Machine-learning estimates, not calculations

| Crystal | Symmetry | Case | Method | Remark | Result |
|---|---|---|---|---|---|
| alpha-Al$_2$O$_3$ | - | phosphorus–phosphorus defect pair (P$_{Al}$–P$_{Al}$) | estimated HSE | - | binding energy E$_b$ for neutral pair from neutral constituents (energy released on pairing) 1.62 eV |
| GaN | - | gallium–tungsten defect pair (Ga$_{i}$–W$_{Ga}$) | ML-predicted HSE | - | binding energy E$_b$ for neutral pair from neutral constituents (energy released on pairing) 2.19 eV |
| molybdenite (MoS$_2$) | P6$_3$/mmc, #194 | tantalum–hafnium defect pair (Ta$_{Mo}$–Hf$_{Mo}$) | ML-predicted HSE | shallow levels aren't counted | (2-/3-) level relative to the valence band maximum 1.07 eV |
| zinc-blende Si$_{0.5}$Ge$_{0.5}$ | F$\bar{4}$3m, #216 | sodium–gallium defect pair (Na$_{Si}$–Ga$_{Si}$), atomically ordered alloy | ML-estimated HSE | - | binding energy E$_b$ for (Ga$_{Si}$–Na$_{Si}$)′′′ from Ga$_{Si}$′ + Na$_{Si}$′′ (energy released on pairing) -0.43 eV |
| bixbyite In$_2$O$_3$ | Ia$\bar{3}$, #206 | vacancy–niobium defect pair (V$_{O}$–Nb$_{In}$) | ML-predicted HSE | - | binding energy E$_b$ for (Nb$_{In}$–V$_{O}$)$^{••••}$ from Nb$_{In}^{••}$ + V$_{O}^{••}$ (energy released on pairing) -1.28 eV |
| Si | - | vanadium hopping between interstitial positions, 1- charge state | surrogate r²SCAN | - | migration barrier 1.41 eV |
| OZn | - | fluorine–silicon defect pair (F$_{i}$–Si$_{Zn}$) | ML-estimated HSE | - | binding energy E$_b$ for neutral pair from neutral constituents (energy released on pairing) 3 eV |
| 4H-CSi | - | titanium–tin defect pair (Ti$_{Si}$–Sn$_{Si}$) | ML-estimated HSE | - | binding energy E$_b$ for (Sn$_{Si}$–Ti$_{Si}$)$^{×}$ from Sn$_{Si}^{×}$ + Ti$_{Si}^{×}$ (energy released on pairing) -0.01 eV |
| CdTe | - | vacancy–beryllium defect pair (V$_{Te}$–Be$_{Cd}$) | ML-estimated HSE | - | binding energy E$_b$ for n-type limit, E$_F$ = E$_c$ (energy released on pairing) 0 eV |
| monoclinic HfO$_2$ | P2$_1$/c, #14 | oxygen–vacancy defect pair (O$_{i}$–V$_{Hf}$) | ML-estimated HSE | - | binding energy E$_b$ for (V$_{Hf}$–O$_{i}$)′′′′ from V$_{Hf}$′′′′ + O$_{i}^{×}$ (energy released on pairing) 1.27 eV |
| BN | F$\bar{4}$3m, #216 | vacancy–germanium defect pair (V$_{N}$–Ge$_{B}$) | ML-estimated HSE | shallow levels aren't counted | (2+/1+) level relative to the valence band maximum 2.57 eV |
| monoclinic O$_2$Zr | - | defect pair of a vanadium interstitial and nitrogen substituting for oxygen | ML-predicted HSE | shallow levels aren't counted | (2+/1+) level's depth below the conduction band minimum 2.35 eV |
| monoclinic Ga$_2$O$_3$ | - | gallium–tungsten defect pair (Ga$_{i}$–W$_{Ga}$) | surrogate HSE | shallow levels aren't counted | (5+/4+) level relative to the valence band maximum 1.46 eV |
| zinc-blende AlAs | F-43m | Fe on Al's site next to interstitial Cl | surrogate HSE | shallow levels aren't counted | (1+/0) level relative to the valence band maximum 0.5 eV |
| GaInO$_4$Zn | P2/m, #10 | nitrogen–beryllium defect pair (N$_{O}$–Be$_{Ga}$), atomically ordered alloy | ML-predicted HSE | - | binding energy E$_b$ for (Be$_{Ga}$–N$_{O}$)$^{•••}$ from Be$_{Ga}$′ + N$_{O}^{••••}$ (energy released on pairing) 2.59 eV |
| HfSiO4 | I41/amd | As on O's site next to Sn on Si's site | ML-estimated HSE | - | binding energy E$_b$ for p-type limit, E$_F$ = E$_v$ (energy released on pairing) 0.98 eV |
| rutile (O$_2$Ti) | - | hydrogen–silicon defect pair (H$_{i}$–Si$_{O}$) | ML-HSE | - | binding energy E$_b$ for (Si$_{O}$–H$_{i}$)$^{•••••••}$ from Si$_{O}^{••••••}$ + H$_{i}^{•}$ (energy released on pairing) 0.21 eV |
| ZnTe | F-43m | Pd migration by the interstitial mechanism, zinc-blende, charge 0 | estimated HSE | - | migration barrier 0.42 eV |
| antiferrodistortive O$_3$SrTi | - | sulfur–sodium defect pair (S$_{O}$–Na$_{Sr}$) | ML-HSE | - | binding energy E$_b$ for (Na$_{Sr}$–S$_{O}$)′ from Na$_{Sr}$′ + S$_{O}^{×}$ (energy released on pairing) 0.02 eV |
| bromellite (BeO) | - | fluorine–carbon defect pair (F$_{i}$–C$_{O}$) | ML-estimated HSE | - | binding energy E$_b$ for (C$_{O}$–F$_{i}$)$^{•}$ from C$_{O}^{••}$ + F$_{i}$′ (energy released on pairing) 4.49 eV |
| ordered Hf$_{0.5}$Zr$_{0.5}$O$_2$ | Pc, #7 | nitrogen–iron defect pair (N$_{i}$–Fe$_{Hf}$), atomically ordered alloy | ML-estimated HSE | shallow levels aren't counted | (3-/4-) level relative to the valence band maximum 5.4 eV |
| 2H-WS2 | P63/mmc | Mg on W's site next to Re on W's site | estimated HSE | shallow levels aren't counted | (1-/2-) level's depth below the conduction band minimum 0.9 eV |